Estimates, from a fitted model

For each compound: ML-estimated elastic stiffness constant C12 [GPa]; ML-estimated Debye temperature Θ_D [kelvin]; ML-estimated polycrystalline bulk modulus [GPa]
K2ZrFeBr8, 12, 139, 13.9
Ta3Sb7, 56, 305, 110
Sr10Hf6ZnC2O27, 79, 411, 124
K2Co3ReCl15, 9, 159, 13.4
TlP (thallium phosphide), 43, 201, 55
Rb2KEuBr6 (No. 225), 7.6, 126, 14.4
AlVO4 (aluminum vanadate), 90, 645, 120
Co0.72Sn0.28, 120, 331, 163
AgInS0.16O1.84, 80, 281, 115
Rb0.03K0.97Cl, 6.7, 226, 17.9
F (fluorine) (No. 229), 3.4, 157, 3.93
Si0.94Ge0.06S2, 6.7, 281, 20.3
AgNdSe2, 44, 210, 57
GeC (germanium carbide) (No. 186), 100, 738, 197
LaZnAg2Au2, 80, 189, 91
Mo5LaB2, 120, 395, 192
LuFe2B2N, 130, 478, 209
P1.98Pd2.02, 110, 294, 136
B0.94Al0.06S, 42, 480, 39.8
Ge0.2N0.8, 18, 401, 28.2
Au0.2Co0.8, 140, 338, 178
CeMn3Co2, 77, 301, 111
Zr0.3W0.7, 170, 330, 231
TeS0.4O1.6, 25, 207, 28.5